| crystal | theory | remark | φ_Bn [eV] |
|---|---|---|---|
| TiFe2 on 6H-SiC(0001) | ML-r2SCAN with HSE06 band edges | this method failed a lab check | 0.94 |
| TiPt8/InGaAs2 (110) contact | ML-r2SCAN with HSE06 band edges | this method failed a lab check | -0.06 |
| IrSn/GaN (10-10) contact | ML-r2SCAN with HSE06 band edges | this method failed a lab check | 1.33 |
| W2B/F-terminated diamond (111) contact | ML-r2SCAN with HSE06 band edges | this method failed a lab check | 0.87 |